Output of a DFT surrogate for possibly hypothetical materials (not first-principles results):

- Ir/GaAs(110) metal-semiconductor junction: ML-r2SCAN energy per unit interface area 1.04 J/m2
- amorphous Si84In16 oxynitride with 35% N: ML-r2SCAN+rVV10 (remark: a learned potential made the glass) E-modulus 121 GPa
- a-Si$_{0.53}$Mg$_{0.42}$Sr$_{0.05}$O$_x$: ML-r2SCAN+rVV10 (remark: a learned potential made the glass) mass density (ρ) 2.81 g cm⁻³
- Sr$_3$Ru$_2$O$_7$ (bilayer strontium ruthenate) (Ccce), Ru and Sr on each other's sites, charge: 0: ML-r2SCAN energy cost of swapping two nearby atoms 4.89 eV
- Zn(0001)/single-layer Bi$_2$Se$_3$: ML-r2SCAN+rVV10 with HSE06 band edges (remark: this method failed a lab check) n-type barrier height -0.78 eV
- amorphous Si79H21 at 2.133 g/cm³: ML-r2SCAN+rVV10 (remark: a learned potential made the glass) formation energy per atom 0.24 eV/atom
- ZrAlGe (Cmcm), Al and Zr on each other's sites, charge: 0: ML-r2SCAN energy cost of swapping two nearby atoms 2.32 eV
- HfSn$_2$PdO$_6$ (P$\bar{1}$): ML-r2SCAN+rVV10 isotopically pure average lattice thermal conductivity at room temperature (r2SCAN, BTE) 9.7 W/m-K
- Ni(001) bonded to SrF$_2$(110): ML-r2SCAN+rVV10 with HSE06 band edges n-type barrier height 3.69 eV
- SrSnO$_3$/SrZr$_{0.75}$Ti$_{0.25}$O$_3$, pseudomorphic on Ba$_{0.5}$Ca$_{0.5}$TiO$_3$(001): an ML model of a dielectric-dependent hybrid+SOC (remark: this method failed a lab check) barrier height for holes going from SrSnO$_3$ to SrZr$_{0.75}$Ti$_{0.25}$O$_3$ -0.43 eV
- CaGd$_2$MgBiSi$_3$O$_{11}$N (F222): ML-r2SCAN formation energy -2.94 eV/atom
- BaMnB$_2$O$_5$ (P2$_1$/c): ML-r2SCAN predicted band gap E$_g$ 2.77 eV
- CuZn(110) bonded to SnO$_2$(101): ML-r2SCAN+rVV10 with HSE06 band edges n-type barrier height -0.08 eV
- Fe$_3$In$_2$S$_2$ (Pm): ML-r2SCAN α$_V$/3 at room temperature 18.2 10⁻⁶/K
- a-Ga–As–Te (15 at.% Ga, 5 at.% As and 80 at.% Te): ML-r2SCAN+D3 (remark: a learned potential made the glass) formation energy per atom -0.03 eV/atom
- BaSnO3/LaScO3 on KTaO3(001): an ML model of a dielectric-dependent hybrid+SOC (remark: this method failed a lab check) barrier height for holes going from BaSnO$_3$ to LaScO$_3$ -0.70 eV
- AlNbMoO7 (P21/m), (100) surface: ML-r2SCAN ionization potential (IP) 8.62 eV
- amorphous aluminum barium oxynitride (Al$_{0.81}$Ba$_{0.19}$O$_{0.562}$N$_{0.562}$): ML-r2SCAN with HSE06's shift (remark: a learned potential made the glass; this method failed a lab check) predicted band gap energy by the Tauc method 3.76 eV
- SrLa$_2$Ta$_3$Nb$_6$N$_{12}$(0 0 1) surface (P2$_1$): ML-r2SCAN adsorption energy E$_{ads}$ of F at the r2SCAN level -2.82 eV
- (Ac,Be)O$_x$-inserted amorphous SiO$_2$/HfO$_2$ (inserted cations: 50% Ac, 50% Be): ML-r2SCAN (remark: a learned potential made the glass; this method failed a lab check; the HfO2 is largely crystalline) ΔV$_{th}$ -0.351 V
- BaY$_2$CuO$_5$ (Y211) (P4/mbm), (1 0 1) facet: ML-r2SCAN+rVV10 ionization potential (IP) 3.88 eV
- YPd$_{15}$Bi$_4$ (P4/mmm): ML-r2SCAN ħω_p 2.94 eV
- FeRh3Al4 (C2/m): ML-r2SCAN ħω_p 3.46 eV
- Sr$_9$O$_4$Cl$_{10}$(1 0 0) surface (P4/n), from the bulk band edges: ML-HSE06 ionization potential (IP) 6.24 eV
- Pn-3m Cu2O(110) on Pm-3m LaMg(110): ML-r2SCAN+rVV10 (remark: this method failed a lab check) interfacial work of separation 3.35 J/m2
- a-Si$_{0.69}$Y$_{0.21}$La$_{0.1}$O$_x$: ML-r2SCAN (remark: a learned potential made the glass) predicted band gap including tail states 4.61 eV
- BaMg3(CO3)4 (R32), K on Ba's site, in the growth that favours it most: ML-r2SCAN with HSE06 band edges (remark: further charges may be stable) formation energy (E$_F$ = E$_g$/2) -1.36 eV
- HgTeS3 (P21): ML-r2SCAN+rVV10 electron band mass 0.71 m_e
- a-La$_{0.57}$Ti$_{0.27}$Hf$_{0.16}$O$_x$: ML-r2SCAN+rVV10 (remark: a learned potential made the glass) formation energy per atom -3.69 eV/atom
- Y$_2$Fe$_{17}$C$_2$(1 1 $\bar{1}$) surface (C2/m): an ML model of the study of adsorption in HSE06 (starting from r2SCAN's structures) DFT-HSE06 adsorption energy of atomic chlorine -2.34 eV
- InAlAs (In content 56.25%)/InAlAs (In content 50%), pseudomorphic on GaAs(001): ML-HSE06+SOC (remark: this method failed a lab check) barrier height for electrons going from In$_{0.5625}$Al$_{0.4375}$As to In$_{0.5}$Al$_{0.5}$As 0.09 eV
- Y$_3$HfAl$_2$Pd$_3$Ru (P$\bar{3}$): ML-r2SCAN formation energy -0.77 eV/atom